Estimates for ideal, clean interfaces

| compound | theory | remark | ideal work of separation [J/m2] |
|---|---|---|---|
| YFeO₃(100) with a ScNbO₄(110) overlayer | surrogate r²SCAN+rVV10 | - | 2.16 |
| Fm-3m Al(111) on R-3m RbDyS2(10-14) | surrogate r²SCAN+rVV10 | this method failed a lab check: work of separation | 0.78 |
| BaNiF₆(101̄0) with an Ir(100) overlayer | surrogate r²SCAN+rVV10 | this method failed a lab check: work of separation | 1.19 |
| CuGaS₂(101) with a NiAl(110) overlayer | surrogate r²SCAN+rVV10 | this method failed a lab check: work of separation | 1.27 |
| Ba₃SnO(100) with a LaSe(100) overlayer | surrogate r²SCAN+rVV10 | - | 0.96 |
| orthorhombic SrZrO₃(010) with a SrMg₂Sb₂(0001) overlayer | surrogate r²SCAN+rVV10 | - | 1.3 |
| RhSi(110) with a Nb₃B₄(001) overlayer | surrogate r²SCAN+rVV10 | - | 4.08 |
| AuSn(0001) with a Sn(110) overlayer | surrogate r²SCAN+rVV10 | - | 1.85 |
| Ni₃Si(110) with an Ir(110) overlayer | surrogate r²SCAN+rVV10 | - | 5.62 |
| K₂PtCl₄(201) with an IrSi(011) overlayer | surrogate r²SCAN+rVV10 | this method failed a lab check: work of separation | 0.5 |
| NaCl(100) with a LaSn₃(100) overlayer | surrogate r²SCAN+rVV10 | this method failed a lab check: work of separation | 0.35 |
| La(001)/HfSi₂(111) (C49 type) interface | surrogate r²SCAN+rVV10 | this method has passed no lab check, and failed one on pairs that react | 2.91 |